| Crystal | Symmetry | Case | Theory | Remark | Result |
|---|---|---|---|---|---|
| Au$_{2}$O$_{3}$ (gold(III) oxide) | Fdd2 | Sm on the Au site | ML-r²SCAN with HSE06 band edges | further charges may be stable; 4f levels left out | transition level above valence band (+1/0) 0.56 eV |
| amorphous Zr47La37Nb16 oxide | - | - | ML-r²SCAN+rVV10 | a learned potential made the glass | formation energy -3.60 eV/atom |
| As$_{2}$O$_{8}$Ra$_{2}$Sr | P1 | - | ML-r2SCAN meta-GGA | - | electronic permittivity by r2SCAN 3.09 |
| NiO$_{6}$SnZr | P6$_{3}$22 | - | ML-r²SCAN+U | without LO-TO splitting | highest zone-center phonon 750 cm⁻¹ |
| CuP$_{2}$Se | Pbca | Sb on the Se site | ML-HSE06 hybrid DFT | further charges may be stable | transition level above valence band (0/-1) 0.60 eV |
| PbSnO3/Y0.5Bi0.5ScO3 on KTaO3(001) | - | - | an ML model of a dielectric-dependent hybrid + SOC | this method failed a lab check | hole barrier from the first layer into the second -0.35 eV |
| ZrC(100)/1L-GaTe | - | - | ML-r²SCAN+rVV10 | - | unrelaxed work of separation 0.44 J/m² |
| Cd(0001)–Li$_{2}$O(110) (antifluorite structure) interface | - | - | ML-r²SCAN+rVV10 with HSE06 band edges | - | electron barrier 3.50 eV |
| amorphous SiO$_{2}$/HfO$_{2}$ interface modified by an oxide layer of 75 at.% Ag and 25 at.% Pb on a cation basis | - | - | ML-r2SCAN meta-GGA | a learned potential made the glass; this method failed a lab check; the HfO2 is largely crystalline | threshold shift -0.928 V |
| CsF$_{4}$Tm | P3 | - | ML-r2SCAN meta-GGA | - | bulk modulus 55 GPa |
| Ca$_{6}$PdPt$_{2}$ | Immm | - | ML-r2SCAN meta-GGA | - | predicted band gap 0.00 eV |
| amorphous SiO$_{2}$/HfO$_{2}$ interface modified by an oxide layer of 75 at.% Lu and 25 at.% In on a cation basis | - | - | ML-r2SCAN meta-GGA | a learned potential made the glass; this method failed a lab check; the HfO2 is largely crystalline | threshold shift -0.193 V |
| NbO$_{3}$SeY | R$\bar{3}$m | oxygen–selenium anti-site defect pair, charge: 0 | ML-r2SCAN meta-GGA | - | energy to exchange two nearby atoms 2.64 eV |
| Ti2CuGa3 | Cm | - | ML-r2SCAN meta-GGA | - | shear modulus 72 GPa |
| non-crystalline (Bi$_{2}$O$_{3}$)$_{0.346}$(PbO)$_{0.462}$(Ta$_{2}$O$_{5}$)$_{0.192}$ | - | - | ML-r2SCAN meta-GGA | a learned potential made the glass | static dielectric constant 24.2 |
| BaAl2(P2O7)2 | P-1 | Ti on Al's site | ML-r²SCAN with HSE06 band edges | further charges may be stable | transition level above valence band (+1/0) 3.81 eV |
| Ga$_{0.125}$Al$_{0.875}$Sb/Ga$_{0.5}$Al$_{0.5}$As, pseudomorphic on InP(001) | - | - | ML-HSE06 + SOC | this method failed a lab check | hole barrier from the first layer into the second 0.61 eV |
| NaF(100) on top of Ni$_{3}$P(110) | - | - | ML-r²SCAN+rVV10 | this method failed a lab check | work of separation 0.53 J/m² |
| FeSi$_{5}$Th$_{3}$ | Fdd2 | neutral Fe vacancy defect, Fe-rich | ML-r2SCAN meta-GGA | - | formation energy 0.68 eV |
| (10$\bar{1}$0) Ga$_{5}$Zr surface | P6/mmm | - | ML-GGA-PBEsol | - | work function 4.28 eV |
| Rh$_{2}$P on top of CdZnTe$_{2}$(110) | - | - | ML-r2SCAN meta-GGA | - | interface energy 1.04 J/m² |
| Hf$_{2}$Cu on top of Si(110), with segregated C | - | - | ML-r2SCAN meta-GGA | - | interface energy -0.04 J/m² |
| ordered VMnFeGe$_{0.5}$Si$_{0.5}$ | P$\bar{4}$m2 | - | ML-r2SCAN meta-GGA | - | formation energy -0.23 eV per atom |
| Ti3C2As | R-3m | (01-15) surface | ML-GGA-PBEsol | - | surface energy 1.88 J/m² |
| Zn2InO2(LaO3) | Pbam | - | ML-r2SCAN meta-GGA | - | bulk modulus 147 GPa |
| AsCs$_{2}$F$_{16}$Fr$_{2}$Rb | I2$_{1}$2$_{1}$2$_{1}$ | - | ML-r2SCAN meta-GGA | - | static dielectric constant 5.88 |
| non-crystalline Ge$_{24}$Se$_{51}$S$_{25}$ | - | - | ML-r²SCAN+rVV10 | a learned potential made the glass | formation energy -0.15 eV/atom |
| amorphous Ge0.8Zr0.2O2 on monolayer WS2 | - | - | ML-r²SCAN with hybrid band edges | a learned potential made the glass; this method failed a lab check | electron barrier 0.63 eV |
| (10$\bar{1}$0) AlCoTi surface | P$\bar{6}$2m | - | ML-r2SCAN meta-GGA | - | surface energy 2.33 J/m² |
| amorphous As42Se46S12 | - | - | ML-r2SCAN meta-GGA | a learned potential made the glass | static dielectric constant 10.9 |
| AsLi$_{4}$S$_{11}$Sn$_{3}$Y$_{3}$ | Pna2$_{1}$ | temperature: 300 | ML-r²SCAN+rVV10 | - | mean lattice thermal conductivity with one isotope of each element at 300 K by the Boltzmann equation in r2SCAN 1.41 W/(m K) |
| Ge$_{2}$La$_{3}$Zn$_{4}$ | C2/m | - | ML-r2SCAN meta-GGA | - | plasma frequency 2.46 eV |